Surrogate-model predictions

Formula, Method, Remark, Work of separation [J/m²]
film of tetragonal V3B2(201) on cubic Co2MnSi(110), ML-predicted r2SCAN+rVV10, -, 4.99
Ir(001)/B-terminated Mo2B(001) stack, ML-predicted r2SCAN+rVV10, "this method has passed no lab check, and failed one on pairs that react", 5.52
film of tetragonal Pd4S(100) on D0a TaNi3(001), ML-predicted r2SCAN+rVV10, -, 3.96
film of fcc Pt(111) on cubic YZn(100), ML-predicted r2SCAN+rVV10, -, 5.03